Output of a DFT surrogate for known or invented materials (not calculations)

Task: estimate the ML-r²SCAN+rVV10 with HSE06 band edges result for P63/mmc Be(0001) on Pm-3m LaAlO3(110) (remark: this method failed a lab check).
Answer: barrier height Φ$_{Bn}$ 0.67 eV

Task: estimate the ML-r²SCAN+rVV10 with HSE06 band edges result for monoclinic NbSb$_{2}$(20-1) deposited on cubic GaN(110) (remark: this method failed a lab check).
Answer: barrier height Φ$_{Bn}$ 0.86 eV

Q: What does ML-r²SCAN+rVV10 with HSE06 band edges give for orthorhombic CaAg(010) deposited on tetragonal SnO$_{2}$(100) (remark: this method failed a lab check)?
A: The barrier height Φ$_{Bn}$ is -0.55 eV.

Q: What does ML-r²SCAN+rVV10 with HSE06 band edges give for hexagonal Ru(10-11) deposited on rhombohedral InSe(0001) (remark: this method failed a lab check)?
A: The barrier height Φ$_{Bn}$ is 0.41 eV.

Q: What does ML-r²SCAN+rVV10 with HSE06 band edges give for cubic HoHg(111) deposited on orthorhombic Bi$_{2}$Al$_{4}$O$_{9}$(001) (remark: this method failed a lab check; 4f levels left out)?
A: The barrier height Φ$_{Bn}$ is 0.70 eV.

Task: estimate the ML-r²SCAN+rVV10 with HSE06 band edges result for Fm-3m Al(100) on Fm-3m CaO(100) (remark: this method failed a lab check).
Answer: barrier height Φ$_{Bn}$ 1.71 eV

Task: estimate the ML-r²SCAN+rVV10 with HSE06 band edges result for P63/mmc Mg(0001) on Imm2 SrSi6N8(100) (remark: this method failed a lab check).
Answer: barrier height Φ$_{Bn}$ 1.60 eV

Task: estimate the ML-r²SCAN+rVV10 with HSE06 band edges result for cubic Cu$_{3}$Au(100) deposited on trigonal CaCd$_{2}$P$_{2}$(0001) (remark: this method failed a lab check).
Answer: barrier height Φ$_{Bn}$ 0.79 eV

Q: What does ML-r²SCAN+rVV10 with HSE06 band edges give for trigonal Ta$_{2}$C(01-11) deposited on rhombohedral Bi$_{2}$Te$_{3}$(0001) (remark: this method failed a lab check)?
A: The barrier height Φ$_{Bn}$ is -0.73 eV.

Q: What does ML-r²SCAN+rVV10 with HSE06 band edges give for Fm-3m Au(111) on Pna21 ZnSiN2(010) (remark: this method failed a lab check)?
A: The barrier height Φ$_{Bn}$ is 2.57 eV.

Task: estimate the ML-r²SCAN+rVV10 with HSE06 band edges result for cubic Au(110) deposited on cubic InP(111)A, fit 4 (remark: this method failed a lab check).
Answer: barrier height Φ$_{Bn}$ 0.61 eV

Task: estimate the ML-r²SCAN+rVV10 with HSE06 band edges result for cubic Au(100) deposited on orthorhombic Sc$_{2}$S$_{3}$(111) (remark: this method failed a lab check).
Answer: barrier height Φ$_{Bn}$ 0.36 eV